# Approximate values from a learned model

Crystal	Space group	Functional	Estimated bandgap [eV]
gadolinium gallium telluride (GdGa3Te6)	P2_1/c	ML-r2SCAN	1.1